Learned estimates of DFT results (not calculations)

At the ML-DFT-r2SCAN level, Sn on CdSe(0001) shows an interface energy of 0.2 J/m².
At the ML-DFT-r2SCAN level, Re on InP(110) shows an interface energy of 1.2 J/m².